Estimated by a model fitted to DFT

Within ML-predicted HSE06, the Be-on-In substitution immediately neighbouring W substituting for In in cubic In2O3 is found to have a charge-neutral pair binding energy of 2.91 eV.